# Estimates from a network trained on simulations for materials that may not exist (not first-principles results)

Calculations on the Sn-Nb-Mo compound SnNbMo14 in No. 65 with ML-r2SCAN meta-GGA yield an imaginary part of the interband dielectric function at 1.5 eV of 38.6.